Estimated by a model fitted to DFT

ML-HSE06 predicts that the nearest-neighbour configuration of one Ta atom in place of a host Si atom and Ti occupying one Si site in β-Si3N4 [P63/m] has a pair binding energy at total charge -3 of 0.03 eV.
surrogate HSE06 predicts that a Pd_Ge substitution next to Zn on the Ge site in α-Ge has a charge-conserving binding energy for Pd_Ge(+1) + Zn_Ge(-2) → Pd_Ge–Zn_Ge(-1) of 0.9 eV.
ML-predicted HSE06 predicts that S on Si's site next to a vacancy of Si in zinc-blende SiGe (an ordered alloy) has a binding energy (positive if they attract) (S_Si(+2) + v_Si(-1) → S_Si–v_Si(+1)) of 1.05 eV.
ML-predicted HSE06 gives the Fe_Al-Sn_Al pair in wurtzite AlN a binding energy for Fe_Al(-1) + Sn_Al(-1) → Fe_Al–Sn_Al(-2) of -0.11 eV.
ML-predicted HSE06 gives a nearest-neighbor pair of interstitial O and a Co interstitial in C [Fd-3m] a binding energy (positive if they attract) (Fermi level at the valence band's top) of 1.14 eV.
ML-predicted HSE06 gives the Se_O substitutional defect as a nearest neighbour of a single O vacancy in HfZrO4 [Pc] (an ordered alloy) a complex binding energy for total charge +8 of -0.69 eV.
ML-HSE06 gives an interstitial K atom in the first coordination shell of one Li atom in an interstitial position in Si-I a pair binding energy for a Fermi level at mid-gap of -0.27 eV.
estimated HSE06 gives a nearest-neighbor pair of a carbon atom at an interstitial site and carbon replacing a tin atom in litharge-type SnO a pair binding energy for a Fermi level at mid-gap of 2.26 eV.
surrogate HSE06 predicts that one Hf atom in an interstitial position with a single N atom replacing O as its nearest neighbour in monoclinic HfO2 has a binding energy for E_F pinned at the conduction band's bottom of 0.06 eV.
ML-estimated HSE06 predicts that the nearest-neighbour configuration of F at a site normally held by Si and one Ag atom in place of a host Si atom in 4H-SiC [P63mc] has an association energy for Ag_Si(0) + F_Si(+1) → Ag_Si–F_Si(+1) of 2.13 eV.
estimated HSE06 gives a complex of Mg in place of one Ga atom and an Y_Ga substitution in wurtzite GaN an association energy for Mg_Ga(0) + Y_Ga(0) → Mg_Ga–Y_Ga(0) of 0.08 eV.
estimated HSE06 predicts that a vacant O site paired with Mo at a site normally held by Sn at nearest-neighbour distance in cassiterite (SnO2) has a binding energy of the complex formed via Mo_Sn(+1) + v_O(+1) → Mo_Sn–v_O(+2) of 0.34 eV.
ML-HSE06 predicts that interstitial Li in the first coordination shell of interstitial Li in zinc-blende CdTe [F-43m] has a Fermi-level-dependent binding energy at mid-gap of -0.29 eV.
surrogate HSE06 predicts that Na at a Sr site paired with an extra, interstitial K atom in tetragonal SrTiO3 [I4/mcm] has a fixed-charge binding energy (q = 0) of 0.18 eV.
ML-HSE06 gives the In_Ga-N_i complex in β-Ga2O3 a binding energy (positive if they attract) (In_Ga(0) + N_i(0) → In_Ga–N_i(0)) of -0.07 eV.
ML-HSE06 predicts that a complex of substitutional Si on the W site and Cu occupying one W site at nearest-neighbour separation in bulk 2H-WS2 has a binding energy (positive if they attract) (Cu_W(-1) + Si_W(-2) → Cu_W–Si_W(-3)) of -0.22 eV.
surrogate HSE06 gives a vacant Hf site adjacent to the Ni_i defect in HfSiO4 [I41/amd] a charge-conserving binding energy for v_Hf(0) + Ni_i(+2) → v_Hf–Ni_i(+2) of 3.8 eV.
ML-HSE predicts that the complex formed by vanadium at an interstitial site and an In-on-Zn substitution in B4 ZnO has a binding energy (positive = bound) for EF = Ev + Eg/2 of -1.04 eV.
surrogate HSE06 gives the Nb-on-Si substitution and substitutional P on the Si site on neighbouring sites in α-quartz SiO2 a binding energy (positive if they attract) (Nb_Si(-1) + P_Si(-1) → Nb_Si–P_Si(-2)) of 0.56 eV.
ML-estimated HSE06 predicts that the nearest-neighbour pair of the Al_Ge substitutional defect and the Mg-on-Ge substitution in rutile GeO2 has an energy released by the reaction Al_Ge(-1) + Mg_Ge(-1) → Al_Ge–Mg_Ge(-2) of -0.13 eV.
ML-estimated HSE06 predicts that the nearest-neighbour configuration of a single Mg atom replacing Ga and one Si atom in place of a host Sb atom in zinc-blende GaSb has a charge-conserving binding energy for Mg_Ga(-1) + Si_Sb(-1) → Mg_Ga–Si_Sb(-2) of -0.24 eV.
ML-predicted HSE06 predicts that the V_P defect with substitutional Cu on the Ga site as its nearest neighbour in zinc-blende GaP [F-43m] has a charge-conserving binding energy for Cu_Ga(-2) + v_P(0) → Cu_Ga–v_P(-2) of 0.99 eV.
ML-HSE06 predicts that interstitial K immediately neighbouring the N_As substitutional defect in zinc-blende BAs has a fixed-charge binding energy (q = -1) of 1.02 eV.
ML-estimated HSE06 gives B occupying one Be site adjacent to Ta substituting for Be in wurtzite BeO a binding energy (positive if they attract) (Fermi level at the conduction band's bottom) of -0.05 eV.
ML-HSE06 predicts that the Nb_Zr-Sn_Zr pair in monoclinic ZrO2 [P21/c] has a binding energy associated with Nb_Zr(-1) + Sn_Zr(-2) → Nb_Zr–Sn_Zr(-3) of -0.23 eV.
surrogate HSE06 predicts that the Be_In-Ca_In complex in bixbyite In2O3 has a binding energy (positive if they attract) (Be_In(+1) + Ca_In(+1) → Be_In–Ca_In(+2)) of 1.06 eV.
ML-HSE06 gives Be on Al's site next to interstitial Na in sapphire (Al2O3) a binding energy (attraction positive) for Be_Al(0) + Na_i(+1) → Be_Al–Na_i(+1) of 0.6 eV.
ML-predicted HSE06 predicts that the In_Ti substitutional defect and one B atom in place of a host Ti atom on neighbouring sites in anatase TiO2 [I41/amd] has a binding energy (positive if they attract) (Fermi level at mid-gap) of 0.15 eV.
ML-estimated HSE06 predicts that the Na_La substitutional defect and the Li_i defect on neighbouring sites in hexagonal La2O3 [P-3m1] has a pair binding energy (Na_La(0) + Li_i(+1) → Na_La–Li_i(+1)) of 0.56 eV.
ML-predicted HSE06 predicts that niobium substituting for gallium beside a sodium atom occupying an indium site in InGaZnO4 [P2/m] (an ordered alloy) has a binding energy with pair and constituents neutral of 5.87 eV.
ML-HSE06 gives O on the As sublattice immediately neighbouring interstitial F in zinc-blende GaAs a binding energy when E_F lies at mid-gap of 1.33 eV.
ML-HSE06 gives a single K interstitial and a single P vacancy side by side in zinc-blende InP [F-43m] a neutral-state association energy of 1.14 eV.